Machine-learning estimates, not calculations

- Pm-3m ThTe(111) on Fm-3m Th(100): surrogate r2SCAN+rVV10 work of separation 1.72 J/m²
- V(110) bonded to Li-terminated LiAlO2(101) (γ-LiAlO2 type): surrogate r2SCAN+rVV10 (remark: this method failed a lab check: a work of adhesion's change between two substrates) work of separation 1.08 J/m²
- cubic Au(100)/cubic Co2FeSi(100) stack: surrogate r2SCAN+rVV10 work of separation 3.49 J/m²
- Pnma Ni2Si(100) on Cmcm TaB(010): surrogate r2SCAN+rVV10 work of separation 5.53 J/m²
- hexagonal NbN(10-10)/cubic KMgF3(110) stack: surrogate r2SCAN+rVV10 (remark: this method failed a lab check: work of separation) work of separation 0.55 J/m²
- hexagonal Ta2AlC(0001)/hexagonal Dy(10-10) stack: surrogate r2SCAN+rVV10 work of separation 3.27 J/m²
- tetragonal FePt(100)/trigonal CaCd2Sb2(0001) stack: surrogate r2SCAN+rVV10 (remark: this method failed a lab check: work of separation) work of separation 2.12 J/m²
- tetragonal TaO2(100)/hexagonal Zr(0001) stack: surrogate r2SCAN+rVV10 work of separation 2.84 J/m²
- rhombohedral Ba3W2O9(01-12)/orthorhombic YCrO3(100) stack: surrogate r2SCAN+rVV10 work of separation 1.08 J/m²
- cubic ScAl3(110)/hexagonal VB2(10-12) stack: surrogate r2SCAN+rVV10 work of separation 3.69 J/m²
- cubic Cu3TaTe4(110)/tetragonal Pb2ZrTiO6(100) [perovskite (110)] stack: surrogate r2SCAN+rVV10 work of separation 0.84 J/m²
- cubic MgAg(100)/hexagonal Zr5Si3(10-10) stack: surrogate r2SCAN+rVV10 work of separation 2.76 J/m²